Values estimated by a neural network for possibly hypothetical materials (not simulated directly):

ML-HSE06 hybrid DFT run on melt-quenched amorphous Si0.83Al0.13Sc0.04Ox (remark: a learned potential made the glass) finished: predicted gap with tail states = 6.02 eV
ML-r2SCAN meta-GGA run on amorphous Si50Y39Ta11 oxide (remark: a learned potential made the glass) finished: predicted gap with tail states = 4.27 eV
ML-HSE06 hybrid DFT run on melt-quenched amorphous Te0.38S0.34Ge0.2Ga0.08 (remark: a learned potential made the glass) finished: predicted gap without tail states = 1.68 eV
ML-HSE06 hybrid DFT run on amorphous Si64Sc19Al17 oxynitride with 29% N (remark: a learned potential made the glass) finished: predicted gap with tail states = 4.33 eV
ML-HSE06 hybrid DFT run on melt-quenched amorphous Si0.93Mg0.07Ox (remark: a learned potential made the glass) finished: predicted gap with tail states = 6.00 eV
ML-r2SCAN meta-GGA run on melt-quenched amorphous silicon lanthanum titanium oxynitride (Si0.75La0.15Ti0.1O1.4N0.35) (remark: a learned potential made the glass) finished: predicted gap with tail states = 2.46 eV
ML-HSE06 hybrid DFT run on melt-quenched amorphous Se0.59Te0.19Si0.12As0.1 (remark: a learned potential made the glass) finished: predicted gap without tail states = 2.00 eV
ML-HSE06 hybrid DFT run on melt-quenched amorphous Se0.53Si0.25As0.18Ga0.04 (remark: a learned potential made the glass) finished: predicted gap without tail states = 2.52 eV
ML-r2SCAN meta-GGA run on melt-quenched amorphous La0.45Si0.43Y0.12O1.71 (remark: a learned potential made the glass) finished: predicted gap with tail states = 4.51 eV
ML-r2SCAN+D3 run on amorphous As11S89 (remark: a learned potential made the glass) finished: predicted gap without tail states = 2.38 eV
ML-r2SCAN+D3 run on melt-quenched amorphous Se0.44Ge0.28Ga0.19Sb0.09 (remark: a learned potential made the glass) finished: predicted gap without tail states = 1.45 eV
ML-r2SCAN meta-GGA run on melt-quenched amorphous silicon scandium oxynitride (Si0.6Sc0.4O1.668N0.088) (remark: a learned potential made the glass) finished: predicted gap with tail states = 3.80 eV
ML-r2SCAN meta-GGA run on amorphous Ti57Si39Al4 oxide (remark: a learned potential made the glass) finished: predicted gap with tail states = 3.03 eV
ML-HSE06 hybrid DFT run on melt-quenched amorphous Sb0.28Si0.25Se0.18Ge0.15Te0.14 (remark: a learned potential made the glass) finished: predicted gap without tail states = 1.46 eV
ML-HSE06 hybrid DFT run on amorphous Sb58Sc42 oxynitride with 33% N (remark: a learned potential made the glass) finished: predicted gap with tail states = 2.89 eV
ML-r2SCAN meta-GGA run on melt-quenched amorphous Mg0.71Al0.24Ti0.05O1.17 (remark: a learned potential made the glass) finished: predicted gap with tail states = 3.44 eV
ML-HSE06 hybrid DFT run on melt-quenched amorphous Se0.5Ge0.34As0.16 (remark: a learned potential made the glass) finished: predicted gap without tail states = 1.91 eV
ML-HSE06 hybrid DFT run on melt-quenched amorphous silicon magnesium tantalum oxynitride (Si0.41Mg0.36Ta0.23O1.343N0.275) (remark: a learned potential made the glass) finished: predicted gap with tail states = 4.16 eV
ML-r2SCAN meta-GGA run on melt-quenched amorphous La0.54Si0.29Sc0.17O1.65 (remark: a learned potential made the glass) finished: predicted gap with tail states = 4.32 eV
ML-r2SCAN+D3 run on melt-quenched amorphous S0.91La0.09 (remark: a learned potential made the glass) finished: predicted gap without tail states = 2.05 eV
ML-HSE06 hybrid DFT run on melt-quenched amorphous Se0.38S0.31Sb0.2Si0.11 (remark: a learned potential made the glass) finished: predicted gap without tail states = 2.27 eV
ML-HSE06 hybrid DFT run on melt-quenched amorphous S0.47As0.33Ge0.2 (remark: a learned potential made the glass) finished: predicted gap without tail states = 2.36 eV
ML-r2SCAN+D3 run on melt-quenched amorphous S0.63As0.26Sb0.11 (remark: a learned potential made the glass) finished: predicted gap without tail states = 1.96 eV
ML-HSE06 hybrid DFT run on melt-quenched amorphous S0.69Ge0.2Al0.11 (remark: a learned potential made the glass) finished: predicted gap without tail states = 3.04 eV
ML-r2SCAN meta-GGA run on melt-quenched amorphous La0.52Al0.3Ta0.09Si0.09O1.64 (remark: a learned potential made the glass) finished: predicted gap with tail states = 4.24 eV
ML-HSE06 hybrid DFT run on melt-quenched amorphous SiTiOx (Si:Ti = 79:21) (remark: a learned potential made the glass) finished: predicted gap with tail states = 5.10 eV
ML-HSE06 hybrid DFT run on a-Ga0.61As0.33Si0.06 (remark: a learned potential made the glass) finished: predicted gap without tail states = 1.93 eV
ML-r2SCAN meta-GGA run on melt-quenched amorphous Ti0.42Al0.34Si0.24O1.83 (remark: a learned potential made the glass) finished: predicted gap with tail states = 2.99 eV
ML-HSE06 hybrid DFT run on amorphous Ga18Si7Te40S35 (remark: a learned potential made the glass) finished: predicted gap without tail states = 1.61 eV
ML-r2SCAN meta-GGA run on melt-quenched amorphous Si0.53Y0.43Ta0.04O1.81 (remark: a learned potential made the glass) finished: predicted gap with tail states = 4.51 eV
ML-HSE06 hybrid DFT run on melt-quenched amorphous silicon aluminum oxynitride (Si0.63Al0.37O1.631N0.123) (remark: a learned potential made the glass) finished: predicted gap with tail states = 5.13 eV
ML-r2SCAN meta-GGA run on melt-quenched amorphous Si0.71Al0.19Y0.1O1.86 (remark: a learned potential made the glass) finished: predicted gap with tail states = 4.77 eV